Recall: the ML-estimated static relative permittivity of PrCrS3 (Pnma) is 21. Recall: the ML-estimated static relative permittivity of Sr5Ta1.1Nb2.9O15 is 42.